Machine-learning estimates, not calculations

We ran ML-predicted hybrid DFT (HSE06) on substitutional Sb neighboring substitutional P (SbC–PC) in cubic C in No. 227 (remark: shallow levels aren't counted) and found that its transition level above valence band (+2/+1) is 2.98 eV.
When substitutional Sb on the B site neighboring substitutional La on the B site (SbB–LaB) in cubic BAs is calculated with ML-hybrid DFT (HSE06) (remark: shallow levels aren't counted), the transition level below conduction band (+2/+1) is 0.75 eV.
When vacancy-assisted diffusion of substitutional O on C sites in 3C-SiC in No. 216 (neutral charge state) is calculated with estimated DFT (r2SCAN), the migration barrier is 4.02 eV.
When B migration by the vacancy mechanism in ZnO in P63mc (wurtzite, on Zn's site, paired with a vacancy of Zn, charge -1) is calculated with ML-estimated hybrid DFT (HSE06), the migration barrier is 2.1 eV.
We ran surrogate hybrid DFT (HSE06) on the Cu interstitial neighboring substitutional Ga on the Zr site (Cu<sub>i</sub>–Ga<sub>Zr</sub>) in baddeleyite (ZrO<sub>2</sub>) and found that its binding energy (positive if they attract) (Ga_Zr(-1) + Cu_i(-1) → Ga_Zr–Cu_i(-2)) is 0.56 eV.
We ran estimated hybrid DFT (HSE06) on substitutional Zr on the Al site neighboring substitutional La on the Al site (ZrAl–LaAl) in theta-Al<sub>2</sub>O<sub>3</sub> in No. 12 (remark: shallow levels aren't counted) and found that its transition level above valence band (0/-1) is 5.67 eV.
We ran ML-estimated hybrid DFT (HSE06) on the O self-interstitial neighboring substitutional La on the Hf site (O<sub>i</sub>–La<sub>Hf</sub>) in monoclinic HfO<sub>2</sub> (remark: shallow levels aren't counted) and found that its transition level above valence band (-1/-3) is 2.69 eV.
We ran ML-hybrid DFT (HSE06) on substitutional Br on the O site neighboring substitutional As on the Hf site (BrO–AsHf) in monoclinic ordered Hf<sub>0.5</sub>Zr<sub>0.5</sub>O<sub>2</sub> in No. 7 (an ordered alloy) and found that its binding energy (positive if they attract) (As_Hf(-1) + Br_O(+1) → As_Hf–Br_O(0)) is 0.99 eV.
When Be on Al's site next to Sr on Al's site in wurtzite AlN in P63mc is calculated with ML-estimated hybrid DFT (HSE06) (remark: shallow levels aren't counted), the transition level above valence band (0/-1) is 1.28 eV.
When a missing O atom neighboring substitutional Fe on the Si site (VO–FeSi) in α-quartz SiO<sub>2</sub> is calculated with estimated hybrid DFT (HSE06), the binding energy (positive if they attract) (Fe_Si(0) + v_O(0) → Fe_Si–v_O(0)) is 2.42 eV.
We ran ML-predicted hybrid DFT (HSE06) on Al on Si's site next to Sr on Si's site in beta-Si3N4 in P63/m and found that its binding energy (positive if they attract) (Al_Si(-1) + Sr_Si(0) → Al_Si–Sr_Si(-1)) is 0.4 eV.
We ran surrogate hybrid DFT (HSE06) on substitutional F on the O site neighboring substitutional Cl on the O site (FO–ClO) in alpha-BeO and found that its binding energy (positive if they attract) (between neutral defects) is 3.08 eV.
We ran estimated hybrid DFT (HSE06) on the Li interstitial neighboring substitutional Mo on the In site (Li<sub>i</sub>–Mo<sub>In</sub>) in bixbyite In<sub>2</sub>O<sub>3</sub> and found that its binding energy (positive if they attract) (Mo_In(+2) + Li_i(+1) → Mo_In–Li_i(+3)) is -0.65 eV.
We ran ML-predicted DFT (r2SCAN) on Cr hopping between interstitial positions in hexagonal BN in No. 194 (1+ charge state) and found that its migration barrier is 0.35 eV.
When substitutional Nb on the Ge site neighboring substitutional As on the O site (NbGe–AsO) in α-quartz GeO<sub>2</sub> is calculated with ML-hybrid DFT (HSE06), the binding energy (positive if they attract) (As_O(-1) + Nb_Ge(0) → As_O–Nb_Ge(-1)) is 0.79 eV.
We ran ML-predicted hybrid DFT (HSE06) on substitutional W on the Zn site neighboring substitutional C on the Zn site (WZn–CZn) in zinc-blende ZnS and found that its binding energy (positive if they attract) (C_Zn(-2) + W_Zn(0) → C_Zn–W_Zn(-2)) is 0.89 eV.
When the Ni interstitial neighboring the Ni interstitial (Ni<sub>i</sub>–Ni<sub>i</sub>) in diamond-cubic Ge is calculated with ML-hybrid DFT (HSE06), the binding energy (positive if they attract) (between neutral defects) is 0.15 eV.
When substitutional Ga on the Si site neighboring substitutional C on the Si site (GaSi–CSi) in zircon-type ZrSiO<sub>4</sub> is calculated with estimated hybrid DFT (HSE06) (remark: shallow levels aren't counted), the transition level above valence band (-1/-3) is 6.02 eV.
We ran ML-hybrid DFT (HSE06) on Hf on Ga's site next to interstitial Be in β-Ga2O3 in C2/m and found that its binding energy (positive if they attract) (between neutral defects) is 0.16 eV.
We ran ML-estimated hybrid DFT (HSE06) on the Na interstitial neighboring substitutional Te (Na<sub>i</sub>–Te<sub>Si</sub>) in c-Si and found that its binding energy (positive if they attract) (between neutral defects) is 0.41 eV.
When vacancy-assisted diffusion of substitutional Y on N sites in rock-salt ZrN in No. 225 is calculated with estimated DFT (r2SCAN), the migration barrier is 3.75 eV.
When the Ga self-interstitial neighboring substitutional Ta on the Ga site (Ga<sub>i</sub>–Ta<sub>Ga</sub>) in wurtzite GaN is calculated with estimated hybrid DFT (HSE06), the binding energy (positive if they attract) (Ta_Ga(+2) + Ga_i(+1) → Ta_Ga–Ga_i(+3)) is 0 eV.
We ran ML-predicted DFT (r2SCAN) on Ru hopping between interstitial positions in zinc-blende ZnTe in No. 216 (2+ charge state) and found that its migration barrier is 1.03 eV.
We ran surrogate DFT (r2SCAN) on Sb hopping between interstitial positions in rhombohedral LaAlO<sub>3</sub> in No. 167 (5+ charge state) and found that its migration barrier is 2.87 eV.